Estimated by a model fitted to DFT

Crystal & Space group & System & Theory & Result \\
\hline
Cu2O & Pn-3m & migration of interstitial S, cuprite, charge -2 & estimated r2SCAN & migration barrier 0.39 eV \\
orthorhombic NiSi & - & N substituting Si and migrating via a Si vacancy & surrogate r2SCAN & rate-limiting migration barrier 1.6 eV \\
Al2O3 & C2/m & substitutional As on the Al sublattice diffusing with a Al vacancy with charge -1, θ-phase & ML-r2SCAN & long-range migration barrier 3.25 eV \\
bulk 2H-WS2 & - & Br interstitial [-1] & ML-predicted r2SCAN & energy barrier for diffusion (excluding formation) 1.04 eV \\
SiC & F-43m & Ta interstitial in charge state 0, 3C & ML-estimated r2SCAN & rate-limiting migration barrier 1.59 eV \\
garnet Y3Al5O12 & - & S(i)(-2) & surrogate HSE06 & hopping barrier for long-range diffusion 1.13 eV \\
zinc-blende ZnSe & - & Zr interstitial in charge state +2 & ML-estimated r2SCAN & migration barrier 1.46 eV \\
LaAlO3 & - & Co_int(+2), rhombohedral & ML-HSE06 & migration barrier 2.15 eV \\
C & Fd-3m & vacancy-mediated cobalt diffusion, diamond-cubic, on C's site, paired with a vacancy of C, charge -2 & ML-r2SCAN & kinetic barrier to long-range diffusion 6.39 eV \\
HfO2 & P21/c & Be_Hf-V_Hf pair in the -6 charge state, monoclinic & ML-predicted r2SCAN & energy barrier for diffusion (excluding formation) 1.82 eV \\
AlAs & - & interstitial Ta carrying total charge +3, zinc-blende & ML-estimated HSE06 & long-range migration barrier 1.9 eV \\
GaN & - & Nb_Ga–V_Ga complex in the -2 charge state, wurtzite & surrogate r2SCAN & activation energy for migration 2.55 eV \\
ZrO2 & P42/nmc & migration of interstitial Cr, tetragonal, charge +3 & estimated r2SCAN & activation energy for migration 2.47 eV \\
rutile SnO2 & - & interstitially diffusing Nb in charge state +5 & surrogate r2SCAN & migration energy 1.04 eV \\
Y2O3 & Ia-3 & mobile interstitial Cl, q = +3, bixbyite & ML-estimated r2SCAN & activation energy for migration 1.96 eV \\
rock-salt MgO & - & Be_i in the 0 charge state & ML-r2SCAN & migration enthalpy 1.78 eV \\
InP & - & W in interstitial configuration in the +3 charge state, zinc-blende & estimated r2SCAN & activation energy for migration 1.61 eV \\
TiN & Fm-3m & Pd migration by the vacancy mechanism, rock-salt, on N's site, paired with a vacancy of N & ML-predicted r2SCAN & long-range migration barrier 3.29 eV \\
TiO2 & - & Y interstitial [+3], anatase & ML-r2SCAN & migration barrier 1.21 eV \\
YF3 & - & I interstitial, q = +3, orthorhombic & ML-predicted HSE06 & migration enthalpy 1.61 eV \\
ZnTe & F-43m & W hopping via vacancies, zinc-blende, on Zn's site, paired with a vacancy of Zn, charge 0 & ML-estimated HSE06 & rate-limiting migration barrier 1.8 eV \\
Ag & - & Zn_Ag bound to a nearest-neighbour Ag vacancy, fcc & ML-estimated r2SCAN & energy barrier for diffusion (excluding formation) 0.6 eV \\
β-Si3N4 & - & 0 state of C on the N site paired with a N vacancy & ML-estimated r2SCAN & migration barrier 5.07 eV \\
rhombohedral LiTaO3 & - & Te on the O site paired with a O vacancy, q = +2 & estimated r2SCAN & diffusion barrier 2.77 eV \\